Estimates for ideal, clean interfaces

{"compound": "P-3m1 ThCu2P2(10-11) covered by P-3m1 Ag2F(01-11)", "method": "ML-r²SCAN+rVV10", "remark": "this method failed a lab check: work of separation", "work per unit area to separate the interface into two free surfaces [J/m²]": 1.43}
{"compound": "P63mc CdS(10-10) covered by Cmcm ZrSi2(001)", "method": "ML-r²SCAN+rVV10", "remark": "this method failed a lab check: work of separation", "work per unit area to separate the interface into two free surfaces [J/m²]": 0.99}
{"compound": "Fm-3m NaI(100) covered by Pnnm PtGe2(110)", "method": "ML-r²SCAN+rVV10", "remark": "this method failed a lab check: work of separation", "work per unit area to separate the interface into two free surfaces [J/m²]": 0.23}
{"compound": "Im-3m Ta(110) covered by Pm-3m Ba3SnO(100)", "method": "ML-r²SCAN+rVV10", "work per unit area to separate the interface into two free surfaces [J/m²]": 1.9}
{"compound": "Fddd TiSi2(111) covered by P-6m2 WC(10-10)", "method": "ML-r²SCAN+rVV10", "work per unit area to separate the interface into two free surfaces [J/m²]": 2.99}
{"compound": "film of In(101) on TaN-terminated tungsten carbide-type TaN(10−11)", "method": "ML-r²SCAN+rVV10", "remark": "this method has passed no lab check, and failed one on pairs that react", "reversible work per unit area to separate the interface into two free surfaces [J/m²]": 2.08}
{"compound": "Fm-3m Ir(100) covered by C2/m TaAs2(10-1)", "method": "ML-r²SCAN+rVV10", "work per unit area to separate the interface into two free surfaces [J/m²]": 3.53}
{"compound": "Pnma CaZrO3(100) on Fm-3m Rb2Se(110)", "method": "ML-r²SCAN+rVV10", "work per unit area to separate the interface into two free surfaces [J/m²]": 0.88}